{"compound": "Al2Zn2In3GaSn4Pd12", "space_group": "P4/mmm", "method": "ML-r2SCAN meta-GGA", "real relative permittivity (n² − k²) at 633 nm": -7}
{"compound": "Nb8ZnTe16Au3", "space_group": "R3m", "method": "ML-r2SCAN+rVV10", "real relative permittivity (n² − k²) at 633 nm": 12}
{"compound": "ScZr6Cu6", "space_group": "Immm", "method": "ML-r2SCAN meta-GGA", "real relative permittivity (n² − k²) at 633 nm": -6}
{"compound": "Ga4Sb3As", "space_group": "Cmmm", "method": "ML-r2SCAN meta-GGA", "real relative permittivity (n² − k²) at 633 nm": 13}
{"compound": "BaLa3BiPt6Au19", "space_group": "Pmmm", "method": "ML-r2SCAN meta-GGA", "real relative permittivity (n² − k²) at 633 nm": -2}
{"compound": "BaAgInZn2", "space_group": "I4mm", "method": "ML-r2SCAN meta-GGA", "real relative permittivity (n² − k²) at 633 nm": -11}
{"compound": "FeCd4As8", "space_group": "R-3m", "method": "ML-r2SCAN meta-GGA", "real relative permittivity (n² − k²) at 633 nm": 8}
{"compound": "Sr2ScSn8", "space_group": "C2/m", "method": "ML-r2SCAN meta-GGA", "real relative permittivity (n² − k²) at 633 nm": -10}